# Learned estimates of DFT results for possibly hypothetical materials (not simulated directly)

* Cs2HfO2(O2) in C2/c: ML-r2SCAN meta-GGA estimated band gap 4.16 eV
* TaN(100) (Fm-3m)/Sc₂O₃(110) (Ia-3) interface: ML-r²SCAN+rVV10 with HSE06 band edges (remark: this method failed a lab check) electron barrier height 1.23 eV
* ScSi(010) (Cmcm)/AlInAs₂(100) (P-4m2) [zincblende (110)] interface: ML-r²SCAN+rVV10 with HSE06 band edges (remark: this method failed a lab check) electron barrier height 0.69 eV
* Ta₃N₅(110) (pseudobrookite structure) with a Cu(001) overlayer: ML-r²SCAN+rVV10 with HSE06 band edges electron barrier height 0.36 eV
* KLi3SiTeAs12 in R-3m, temperature: 300: ML-r2SCAN meta-GGA isotope-pure κph at T = 300 K, averaged over directions (BTE, r2SCAN) 1.07 W m-1 K-1
* amorphous antimony-selenium (66 at.% Sb and 34 at.% Se): ML-r²SCAN with HSE06's shift (remark: a learned potential made the glass; this method failed a lab check) estimated E_Tauc 0.41 eV
* film of CoAl(110) (Pm-3m) on ZrN(100) (Fm-3m): ML-r²SCAN+rVV10 (remark: this method failed a lab check) work of separation 2.42 J/m2
* Sb2 Si1 in Pbam, No. 55, iron atom occupying an antimony lattice site: ML-r²SCAN+rVV10 with HSE06 band edges (remark: further charges may be stable) E(0/−) - E_VBM 0.42 eV
* Cu3 Gd1 O7 Sr2(031) slab in Pmmm, No. 47: ML-r2SCAN meta-GGA surface energy 1.06 J/m2
* Cu1 O14 S2 Ti2 Yb2 in P-1, No. 2: ML-r²SCAN+U modulus of rigidity 48.1 GPa
* Be1 Bi2 O9 Ta2 in I4/mmm, No. 139: ML-HSE06 hybrid DFT ε∞ 5.33
* sodium digermanate (Na₂Ge₂O₅) in Pbca, No. 61: ML-r2SCAN meta-GGA modulus of rigidity 28.6 GPa